Estimates for ideal, clean interfaces

surrogate r2SCAN+rVV10 predicts that P-6m2 WN(0001) on R-3 CaPdF6(11-20) (remark: this method failed a lab check: work of separation) has a work of separation of 3.24 J/m².

surrogate r2SCAN+rVV10 predicts that a film of Cmcm ZrSi2(001) on Pm-3m LuPd(100) has a work of separation of 3.01 J/m².

surrogate r2SCAN+rVV10 gives P6/mmm YB2(10-11) on P63/mmc InGaO3(0001) (remark: this method failed a lab check: work of separation) a work of separation of 2.55 J/m².

surrogate r2SCAN+rVV10 predicts that a film of Fd-3m TiW(111) [bcc (111)] on C2/m Sb2AsS2(20-1) (remark: this method failed a lab check: work of separation) has a work of separation of 3.53 J/m².

surrogate r2SCAN+rVV10 predicts that a film of Fd-3m LaRu2(100) on Fm-3m Co2MnGa(110) has a work of separation of 3.56 J/m².

surrogate r2SCAN+rVV10 predicts that a film of Ama2 Sr2SnS4(010) on P-4m2 AlInP2(100) [zincblende (110)] has a work of separation of 0.81 J/m².

surrogate r2SCAN+rVV10 gives P-3m1 NiTe2(0001) on I41/amd YSi2(101) a work of separation of 1.16 J/m².

surrogate r2SCAN+rVV10 gives a film of Pm-3m CsAu(110) on Pnma CaZrO3(001) a work of separation of 0.81 J/m².

surrogate r2SCAN+rVV10 predicts that a film of P-3m1 AgScSe2(10-10) on R-3m Bi2GeTe4(0001) has a work of separation of 0.28 J/m².

surrogate r2SCAN+rVV10 predicts that a film of R-3m RbDyO2(10-14) on Fm-3m SnTe(111) has a work of separation of 0.53 J/m².

surrogate r2SCAN+rVV10 predicts that a film of Fm-3m Pd(100) on Cc Ga2Se3(010) (remark: this method failed a lab check: work of separation) has a work of separation of 1.93 J/m².

surrogate r2SCAN+rVV10 predicts that a film of P-3m1 Co2AlSi2(0001) on P43212 Cu2S(102) (remark: this method failed a lab check: work of separation) has a work of separation of 1.81 J/m².

surrogate r2SCAN+rVV10 predicts that P63/mmc Zr3Al3C5(0001) on R-3m RbHoO2(0001) (remark: this method failed a lab check: work of separation) has a work of separation of 0.41 J/m².

surrogate r2SCAN+rVV10 gives Im-3m Cr(100) on I4/m Hf5Te4(110) a work of separation of 1.7 J/m².

surrogate r2SCAN+rVV10 gives a film of I41md TaP(103) on Fm-3m Ni(100) a work of separation of 3.92 J/m².

surrogate r2SCAN+rVV10 predicts that a film of P6/mmm YCu5(10-10) on Pm-3m PaIr3(100) has a work of separation of 4.35 J/m².